Learned estimates of DFT results for possibly hypothetical materials

ML-DFT-r2SCAN predicts that a (10$\bar{1}$0)-oriented surface of MoN$_2$ (space group P6$_3$/mmc) (from the bulk band edges) has a valence band maximum below the vacuum level of 4.3 eV.